Estimates, from a fitted model

Columns: ML-estimated room-temperature thermal conductivity [W/(m K)]; ML-estimated enthalpy of formation from the elements [eV/atom]
SnSb0.88Bi1.12Te4: 0.64 -0.25
HoNaSiO4: 2.76 -3.32
MgHfS3: 2.30 -1.76
STe: 1.91 0.00
Ta0.4Nb0.6BO0.89: 24.0 -1.69
chalcopyrite SnCdSb2: 3.48 -0.05
Tl4SiO4: 1.10 -1.49
BaCsF3: 1.55 -3.64
La0.01Ba1.99Nb2O7: 1.21 -3.19
CaCl1.6F0.4: 2.29 -3.06
Li5CsTe3: 1.60 -1.19
Pd2TlCl9: 1.18 -0.62
Ca4GdAl6Ag3O16: 2.09 -2.96
ordered Ga0.25Al0.75Sb (P-43m, cubic): 16.5 -0.25
ZnSb2S6: 1.66 -0.36
K2PH5O6: 0.88 -1.73